Surrogate-model predictions

At the ML-predicted HSE06 level, the 1NN complex of S at a site normally held by C with substitutional Cl on the C site in 4H-SiC (space group P63mc) (remark: shallow levels aren't counted) shows a location of ε(+4/+3) above the valence band edge of 1.08 eV.
At the estimated HSE06 level, Ca on the Hf site beside C on the O site in HfO2 (space group Pca21) (remark: shallow levels aren't counted) shows a transition level above valence band (+4/+2) of 2.91 eV.
According to ML-HSE06, the Be interstitial immediately neighbouring the Mg-on-Si substitution in α-quartz SiO2 (remark: shallow levels aren't counted) has a E(+2/+1) − E_VBM of 0.41 eV.
According to ML-HSE06, Si replacing a W atom paired with Sr in place of one W atom in 2H-WS2 (space group P63/mmc) (remark: shallow levels aren't counted) has a transition level above valence band (-1/-2) of 0.79 eV.
According to ML-predicted HSE06, the Sb_Si-Co_i complex in silicon (remark: shallow levels aren't counted) has a location of ε(+2/+1) above the valence band edge of 0.74 eV.
At the ML-HSE06 level, interstitial Na beside an extra, interstitial Cr atom in ceria (CeO2) (remark: shallow levels aren't counted) shows a +3/+2 level relative to the VBM of 2.41 eV.
According to estimated HSE06, a complex of Hf in place of one La atom and a Cr interstitial in hexagonal La2O3 (remark: shallow levels aren't counted) has a position of the -1/-2 level above the VBM of 5.03 eV.
According to estimated HSE06, La replacing a Ga atom next to substitutional Sr on the Ga sublattice in β-Ga2O3 (remark: shallow levels aren't counted) has a thermodynamic charge transition level (+1/0) from the valence band of 0.71 eV.